# Predictions of a model fitted to DFT for possibly hypothetical materials (not first-principles results)

1. a-Ba2Y2O5/Si heterojunction: ML-r2SCAN with hybrid band edges (remark: a learned potential made the glass; this method failed a lab check) conduction band offset (insulator relative to the semiconductor) 1.2 eV
2. a-La0.9Ca0.1O1.45/WSe2 monolayer heterojunction: ML-r2SCAN with hybrid band edges (remark: a learned potential made the glass; this method failed a lab check) conduction band offset (insulator relative to the semiconductor) 3.1 eV
3. a-Ta0.8Zr0.2O2.4/InGaAs2 heterojunction: ML-r2SCAN with hybrid band edges (remark: a learned potential made the glass; this method failed a lab check) conduction band offset (insulator relative to the semiconductor) 2.1 eV
4. amorphous Ti0.6Hf0.4O2 on Si: ML-r2SCAN with hybrid band edges (remark: a learned potential made the glass; this method failed a lab check) conduction band offset (insulator relative to the semiconductor) 0.4 eV
5. a-SiO1.45N0.36/Ge heterojunction: ML-r2SCAN with hybrid band edges (remark: a learned potential made the glass; this method failed a lab check) conduction band offset (insulator relative to the semiconductor) 4.0 eV
6. a-Cd0.9Hf0.1O1.1/GaN heterojunction: ML-r2SCAN with hybrid band edges (remark: a learned potential made the glass; this method failed a lab check) conduction band offset (insulator relative to the semiconductor) -1.5 eV
7. amorphous Ge0.7Al0.3O1.85 on Si: ML-r2SCAN with hybrid band edges (remark: a learned potential made the glass; this method failed a lab check) conduction band offset (insulator relative to the semiconductor) 0.7 eV
8. a-B2Si2O7/Si heterojunction: ML-r2SCAN with hybrid band edges (remark: a learned potential made the glass; this method failed a lab check) conduction band offset (insulator relative to the semiconductor) 3.5 eV
9. amorphous Zn0.7Al0.3O1.85 on GaN: ML-r2SCAN with hybrid band edges (remark: a learned potential made the glass; this method failed a lab check) conduction band offset (insulator relative to the semiconductor) 0.9 eV
10. a-TiO1.71N0.19/WS2 monolayer heterojunction: ML-r2SCAN with hybrid band edges (remark: a learned potential made the glass; this method failed a lab check) conduction band offset (insulator relative to the semiconductor) -0.1 eV
11. a-La0.6Be0.4O1.3/GaN heterojunction: ML-r2SCAN with hybrid band edges (remark: a learned potential made the glass; this method failed a lab check) conduction band offset (insulator relative to the semiconductor) 1.9 eV
12. a-Zr0.7Sn0.3O2/4H-SiC heterojunction: ML-r2SCAN with hybrid band edges (remark: a learned potential made the glass; this method failed a lab check) conduction band offset (insulator relative to the semiconductor) -0.3 eV
13. a-Al0.8Ca0.2O1.4/MoS2 monolayer heterojunction: ML-r2SCAN with hybrid band edges (remark: a learned potential made the glass; this method failed a lab check) conduction band offset (insulator relative to the semiconductor) 2.8 eV
14. a-HoScO3/Si heterojunction: ML-r2SCAN with hybrid band edges (remark: a learned potential made the glass; this method failed a lab check; 4f levels left out) conduction band offset (insulator relative to the semiconductor) 1.7 eV
15. a-SiO2/3C-SiC heterojunction: ML-r2SCAN with hybrid band edges (remark: a learned potential made the glass; this method failed a lab check) conduction band offset (insulator relative to the semiconductor) 3.8 eV
16. a-HfO2/GaN heterojunction: ML-r2SCAN with hybrid band edges (remark: a learned potential made the glass; this method failed a lab check) conduction band offset (insulator relative to the semiconductor) 1.9 eV
17. a-In0.8Si0.2O1.6/SiGe heterojunction: ML-r2SCAN with hybrid band edges (remark: a learned potential made the glass; this method failed a lab check) conduction band offset (insulator relative to the semiconductor) -0.7 eV
18. a-Ba0.8Nd0.2O1.1/4H-SiC heterojunction: ML-r2SCAN with hybrid band edges (remark: a learned potential made the glass; this method failed a lab check; 4f levels left out) conduction band offset (insulator relative to the semiconductor) -0.5 eV
19. a-Ga0.6Ca0.4O1.3/GaN heterojunction: ML-r2SCAN with hybrid band edges (remark: a learned potential made the glass; this method failed a lab check) conduction band offset (insulator relative to the semiconductor) 0.8 eV
20. a-B0.6Ta0.4O1.9/Si heterojunction: ML-r2SCAN with hybrid band edges (remark: a learned potential made the glass; this method failed a lab check) conduction band offset (insulator relative to the semiconductor) 1.1 eV
21. a-In0.6Hf0.4O1.7/MoS2 monolayer heterojunction: ML-r2SCAN with hybrid band edges (remark: a learned potential made the glass; this method failed a lab check) conduction band offset (insulator relative to the semiconductor) 0.3 eV
22. a-Pa0.7Al0.3O2.2/GaN heterojunction: ML-r2SCAN with hybrid band edges (remark: a learned potential made the glass; this method failed a lab check) conduction band offset (insulator relative to the semiconductor) 1.4 eV
23. amorphous B0.6Si0.4O1.03N0.44 on SiGe3: ML-r2SCAN with hybrid band edges (remark: a learned potential made the glass; this method failed a lab check) conduction band offset (insulator relative to the semiconductor) 3.9 eV
24. a-Hf0.8Pr0.2O1.9/GaN heterojunction: ML-r2SCAN with hybrid band edges (remark: a learned potential made the glass; this method failed a lab check; 4f levels left out) conduction band offset (insulator relative to the semiconductor) 1.8 eV
25. amorphous Al0.5Si0.5O1.27N0.32 on 4H-SiC: ML-r2SCAN with hybrid band edges (remark: a learned potential made the glass; this method failed a lab check) conduction band offset (insulator relative to the semiconductor) 1.7 eV
26. a-Hf0.5Sc0.5O1.5N0.17/Ga2AsP heterojunction: ML-r2SCAN with hybrid band edges (remark: a learned potential made the glass; this method failed a lab check) conduction band offset (insulator relative to the semiconductor) 1.4 eV
27. a-Hf0.7Sc0.3O1.13N0.48/WS2 monolayer heterojunction: ML-r2SCAN with hybrid band edges (remark: a learned potential made the glass; this method failed a lab check) conduction band offset (insulator relative to the semiconductor) 1.7 eV
28. amorphous DyInO3 on 4H-SiC: ML-r2SCAN with hybrid band edges (remark: a learned potential made the glass; this method failed a lab check; 4f levels left out) conduction band offset (insulator relative to the semiconductor) -1.4 eV
29. a-Mg0.7Hf0.3S1.3/GaN heterojunction: ML-r2SCAN with hybrid band edges (remark: a learned potential made the glass; this method failed a lab check) conduction band offset (insulator relative to the semiconductor) 1.1 eV
30. a-Sn0.7Ti0.3O2/GaN heterojunction: ML-r2SCAN with hybrid band edges (remark: a learned potential made the glass; this method failed a lab check) conduction band offset (insulator relative to the semiconductor) -0.3 eV
31. amorphous La0.6B0.4O1.5 on InGaAs2: ML-r2SCAN with hybrid band edges (remark: a learned potential made the glass; this method failed a lab check) conduction band offset (insulator relative to the semiconductor) 3.3 eV
32. a-Sm0.9Sn0.1O1.55/GaN heterojunction: ML-r2SCAN with hybrid band edges (remark: a learned potential made the glass; this method failed a lab check; 4f levels left out) conduction band offset (insulator relative to the semiconductor) 0.8 eV